β-(Al₀.₂₅Ga₀.₇₅)₂O₃–β-Al₁.₂₅In₀.₂₅Ga₀.₅O₃ heterointerface on β-Al₁.₂₅In₀.₅Ga₀.₂₅O₃(001) | an ML model of a dielectric-dependent hybrid + spin-orbit coupling (remark: this method failed a lab check) | conduction band offset Ec(β-Al₁.₂₅In₀.₂₅Ga₀.₅O₃) − Ec(β-Al₀.₅Ga₁.₅O₃): 0.28 eV
KTa0.25Nb0.75O3/LaAl0.75Y0.25O3 on Ba0.5Pb0.5Zr0.5Sn0.5O3(001) | an ML model of a dielectric-dependent hybrid + spin-orbit coupling (remark: this method failed a lab check) | conduction band offset Ec(LaAl₀.₇₅Y₀.₂₅O₃) − Ec(KTa₀.₂₅Nb₀.₇₅O₃): 2.92 eV
β-Al1.5In0.25Ga0.25O3/β-Al0.5In0.25Ga1.25O3 on β-Al1.25Ga0.75O3(010) | an ML model of a dielectric-dependent hybrid + spin-orbit coupling (remark: this method failed a lab check) | conduction band offset Ec(β-Al₀.₅In₀.₂₅Ga₁.₂₅O₃) − Ec(β-Al₁.₅In₀.₂₅Ga₀.₂₅O₃): -0.78 eV
BaHf0.75Ge0.25O3/LaScO3 on SrTiO3(001) | an ML model of a dielectric-dependent hybrid + spin-orbit coupling (remark: this method failed a lab check) | conduction band offset Ec(LaScO₃) − Ec(BaHf₀.₇₅Ge₀.₂₅O₃): 0.67 eV
β-(In₀.₂₅Ga₀.₇₅)₂O₃–β-(Al₀.₁₂₅Ga₀.₈₇₅)₂O₃ heterointerface on β-Al₀.₅In₀.₂₅Ga₁.₂₅O₃(010) | an ML model of a dielectric-dependent hybrid + spin-orbit coupling (remark: this method failed a lab check) | conduction band offset Ec(β-Al₀.₂₅Ga₁.₇₅O₃) − Ec(β-In₀.₅Ga₁.₅O₃): 0.70 eV
β-AlGaO₃–β-Al₀.₇₅In₀.₂₅GaO₃ heterointerface on β-Al₀.₂₅In₀.₂₅Ga₁.₅O₃(010) | an ML model of a dielectric-dependent hybrid + spin-orbit coupling (remark: this method failed a lab check) | conduction band offset Ec(β-Al₀.₇₅In₀.₂₅GaO₃) − Ec(β-AlGaO₃): -0.53 eV
BaSnO3/SrHf0.25Ti0.75O3 on Ca0.5Pb0.5Hf0.25Sn0.75O3(001) | an ML model of a dielectric-dependent hybrid + spin-orbit coupling (remark: this method failed a lab check) | conduction band offset Ec(SrHf₀.₂₅Ti₀.₇₅O₃) − Ec(BaSnO₃): 0.83 eV
CaSnO₃–Ba₀.₅Sr₀.₅HfO₃ heterointerface on Ba₀.₅Pb₀.₅TiO₃(001) | an ML model of a dielectric-dependent hybrid + spin-orbit coupling (remark: this method failed a lab check) | conduction band offset Ec(Ba₀.₅Sr₀.₅HfO₃) − Ec(CaSnO₃): 1.40 eV
PbHfO₃–KTaO₃ heterointerface on CaZrO₃(001) | an ML model of a dielectric-dependent hybrid + spin-orbit coupling (remark: this method failed a lab check) | conduction band offset Ec(KTaO₃) − Ec(PbHfO₃): -0.24 eV
β-Al₁.₅In₀.₂₅Ga₀.₂₅O₃–β-Al₁.₂₅In₀.₂₅Ga₀.₅O₃ heterointerface on β-Sc₂O₃(2̄01) | an ML model of a dielectric-dependent hybrid + spin-orbit coupling (remark: this method failed a lab check) | conduction band offset Ec(β-Al₁.₂₅In₀.₂₅Ga₀.₅O₃) − Ec(β-Al₁.₅In₀.₂₅Ga₀.₂₅O₃): -0.23 eV
β-Al0.25In0.25Ga1.5O3/β-AlGaO3 on β-Al0.75In0.5Ga0.75O3(−201) | an ML model of a dielectric-dependent hybrid + spin-orbit coupling (remark: this method failed a lab check) | conduction band offset Ec(β-AlGaO₃) − Ec(β-Al₀.₂₅In₀.₂₅Ga₁.₅O₃): 0.62 eV
PbHf₀.₇₅Ge₀.₂₅O₃–K₀.₅Na₀.₅NbO₃ heterointerface on BiAl₀.₂₅Sc₀.₇₅O₃(001) | an ML model of a dielectric-dependent hybrid + spin-orbit coupling (remark: this method failed a lab check) | conduction band offset Ec(K₀.₅Na₀.₅NbO₃) − Ec(PbHf₀.₇₅Ge₀.₂₅O₃): -1.01 eV